Neither calculated nor measured, every value below is a machine-learned model's estimate of what the named method would find. Some random noise has been added.

Result for interstitial S located at the silicon(110)/TaPt3 boundary (remark: an idealized interface), ML-predicted DFT-r2SCAN level, segregation energy (best interface site versus semiconductor bulk, negative values favour pile-up): about -2.01 eV.
The ML-predicted DFT-r2SCAN dopant segregation energy for one B atom in an interstitial position at the interface between Y5Sn3 and silicon(100) (remark: an idealized interface) is -3.3 eV.
Next is interstitial W at the silicon(100) face beneath a layer of nickel antimonide (NiAs type) (remark: an idealized interface), where ML-predicted DFT-r2SCAN puts the interface segregation energy (lowest-energy interface site minus semiconductor bulk site) at -2.9 eV.
For a single Al atom replacing Si at the silicon(110) face beneath a layer of vanadium (remark: an idealized interface), we find the ML-predicted DFT-r2SCAN energy of segregation (dopant at the optimal interface site minus dopant in the semiconductor) to be about -0.8 eV.
Evaluating the interface segregation energy for the Co_i defect at an interface site in the lead (fcc)/silicon(110) stack (remark: an idealized interface) with ML-predicted DFT-r2SCAN gives about -1.3 eV.
Next is the Co interstitial located at the silicon(110)/YPt2 boundary (remark: an idealized interface), where ML-predicted DFT-r2SCAN puts the segregation energy (final minus initial energy as the dopant leaves the semiconductor interior for the best interface site) at -1.68 eV.
Here the interfacial segregation energy for the Ge_Si substitutional defect at the interface between ruthenium and silicon(110) (remark: an idealized interface) is given by ML-predicted DFT-r2SCAN as about 0.2 eV.
With the ML-predicted DFT-r2SCAN functional, the solute segregation energy (energy with the dopant at its preferred interface site less that with it in the semiconductor) for In occupying one Si site in the interfacial region of TiCu2Al/silicon(111) (remark: an idealized interface) works out to about -1.4 eV.
[ML-predicted DFT-r2SCAN] The segregation energy for an interstitial Na atom in the interfacial region of rhenium/silicon(111) (remark: an idealized interface) is -0.4 eV.
Within the ML-predicted DFT-r2SCAN approximation, the energy of segregation (dopant at the optimal interface site minus dopant in the semiconductor) for N at an interstitial site at the interface between NbIr and SiGe(100) (remark: an idealized interface) takes the value -2.5 eV.
The value we adopt for the ML-predicted DFT-r2SCAN segregation energy (energy change on moving the dopant from inside the semiconductor to its most stable interface site) of the C_Si substitutional defect at the interface that silicon(110) forms with silver (fcc) (remark: an idealized interface) is about -0.5 eV.
Using ML-predicted DFT-r2SCAN, we find that the dopant segregation energy for In on the Si sublattice at the Y3Au2/silicon(100) interface (remark: an idealized interface) is -1.75 eV.
The ML-predicted DFT-r2SCAN prediction for the interfacial segregation energy (energy at the preferred interface site, taking the semiconductor interior as zero) of the cobalt monosilicide/silicon(110) interface with an extra F atom between lattice sites (remark: an idealized interface) is -2.1 eV.
The dopant segregation energy obtained with ML-predicted DFT-r2SCAN for a substitutional Ga atom in the interfacial region of niobium monoboride/germanium(111) (remark: an idealized interface) is -0.39 eV.
The segregation energy (best interface site versus semiconductor bulk, negative values favour pile-up) for the Al0.6Nd0.4O1.5/silicon(100) heterointerface hosting P substituting for Si (remark: an idealized interface; a learned potential made the glass), according to ML-predicted DFT-r2SCAN, is -0.1 eV.
